Wherever a method is named below, the value is a machine-learned estimate of what it would give, not a calculation or measurement. Some random noise has been added.

For the film-substrate work of separation (including relaxation, with the impurity remaining on the surface where it is more stable) for an overlayer of Au(111) on Pt-ended PtCoO2(0001) (delafossite structure) with 8.3e14 B atoms per square centimetre at the buried interface (remark: this method has passed no lab check, and failed one on pairs that react), the estimated r2SCAN+rVV10 value is 2.4 J/m2.
The estimated r2SCAN+rVV10 number for the relaxed work of separation of an interface holding C at 1/4 monolayer coverage between Fe(110) and β-NaFeO2-type MgSiN2(100) (remark: this method failed its lab check) is 2.23 J/m2.
The pairwise binding energy for a complex of the N-on-Ge substitution and Cl occupying one Ge site at nearest-neighbour separation in Ge (Fd-3m) (remark: all defects neutral), according to estimated HSE06, is about 1.9 eV.
With the estimated HSE06 functional, the neutral-pair binding energy for Ru on the Ge sublattice and the Cu interstitial side by side in germanium works out to 1.33 eV.
Entry for a film of K(110) on Ti-ended Ti2AlN(0001) (211 MAX structure) with 2.6 B atoms per square nanometre at the interface (remark: this method has passed no lab check, and failed one on pairs that react): estimated r2SCAN+rVV10 relaxed work of separation (impurity left on the energetically preferred surface) = about 1.1 J/m2.
Note on Sc occupying one Si site next to the Ag interstitial in SiGe: neutral-pair binding energy (positive when the pair is more stable than its separate neutral parts) with estimated HSE06 is about 1.55 eV.
We consider the Si monovacancy adjacent to a single O interstitial in SiGe, ordered as zinc blende (the real alloy is random), for which the estimated HSE06 neutral-pair binding energy is 1.38 eV.
Here the relaxed work of separation (impurity left on the energetically preferred surface) for an overlayer of CuZn(110) on molybdenum disilicide-type WSi2(001) with O at 11.4 atoms per nm² at the buried interface (remark: this method has passed no lab check, and failed one on pairs that react) is given by estimated r2SCAN+rVV10 as 1.35 J/m2.
We consider a single Cu interstitial in the first coordination shell of Fe occupying one Zr site in ZrSiO4, for which the estimated HSE06 pair stabilization energy (energy saved by combining two neutral defects into a neutral complex) is 6.12 eV.
[estimated HSE06] The pair binding energy for an extra Cu atom between lattice sites next to a single Ti interstitial in zinc-blende GaSb (remark: all defects neutral) is 1.0 eV.
The entry for the TiPt3/Si(110) heterointerface hosting the C interstitial (remark: an idealized interface) records the estimated r2SCAN interfacial segregation energy (energy at the preferred interface site, taking the semiconductor interior as zero) as -1.70 eV.
For a vacancy left by a missing Se atom as a nearest neighbour of one La atom in place of a host Zn atom in ZnSe (remark: all defects neutral), estimated HSE06 gives the binding energy as about 1.2 eV.
Here the pairing energy (isolated neutral defects minus neutral pair, positive if bound) for a substitutional Li atom with substitutional Mo as its nearest neighbour in Ge (Fd-3m) is given by estimated HSE06 as 1.9 eV.
